Surrogate-model predictions

Formula & Symmetry & Case & Functional & Remark & Result \\
\hline
θ-Al2O3 & C2/m & Ta on Al's site next to Te on O's site & ML-HSE06 & shallow levels aren't counted & energy of the +4/+2 transition above the valence band top 0.79 eV \\
cassiterite (SnO2) & - & S on O's site next to Ta on Sn's site & surrogate HSE06 & shallow levels aren't counted & transition level above valence band (+5/+3) 0.64 eV \\